Calculated results with some random noise added

compound & space group & system & theory & remark & result \\
\hline
Si & - & C_Si-F_i pair & approximate HSE06 & - & pairing energy for C_Si^{0} + F_i^{-} -> (C_Si–F_i)^{-} (> 0 is attractive) 0.41 eV \\
α-quartz O2Si & - & C_O-Hf_Si pair & approximate HSE06 & C_O–Hf_Si(-1) has rearranged away from the named sites & pairing energy for C_O^{-} + Hf_Si^{0} -> (C_O–Hf_Si)^{-} (> 0 is attractive) 0.98 eV \\
4H-SiC & P63mc & Mg on Si's site next to P on Si's site & approximate HSE06 & - & pairing energy for Mg_Si^{2-} + P_Si^{+} -> (Mg_Si–P_Si)^{-} (> 0 is attractive) 0.68 eV \\
rutile O2Sn & - & Nb_Sn-V_Sn pair & approximate HSE06 & the host may rearrange around Nb_Sn–v_Sn(0); Nb_Sn–v_Sn can rearrange into a lower defect; the host may rearrange around v_Sn(-1); v_Sn can rearrange into a lower defect & pairing energy for Nb_Sn^{+} + V_Sn^{-} -> (Nb_Sn–V_Sn)^{0} (> 0 is attractive) 2.27 eV \\
ordered Hf0.5Zr0.5O2 & Pc, #7 & Sc_Hf-V_O pair, an ordered alloy & approximate HSE06 & - & pairing energy for Sc_Hf^{-} + V_O^{0} -> (Sc_Hf–V_O)^{-} (> 0 is attractive) -0.05 eV \\
β-Ga2O3 & - & Ca_Ga-Li_Ga pair & approximate HSE06 & the host may rearrange around Ca_Ga–Li_Ga(+1) & pairing energy for Ca_Ga^{0} + Li_Ga^{+} -> (Ca_Ga–Li_Ga)^{+} (> 0 is attractive) 1.48 eV \\
GaN & - & S_N-Sn_Ga pair & approximate HSE06 & - & pairing energy for p-type limit, EF = Ev (> 0 is attractive) -0.76 eV \\
tetragonal SrTiO3 & I4/mcm & vacancy of O next to a vacancy of Ti & approximate HSE06 & sensitive to the host's soft mode; the perfect host can distort, which the reference lacks; the host may rearrange around v_O–v_Ti(+1); the host may rearrange around v_Ti(-1); v_Ti can rearrange into a lower defect & pairing energy for V_O^{2+} + V_Ti^{-} -> (V_O–V_Ti)^{+} (> 0 is attractive) 1.42 eV \\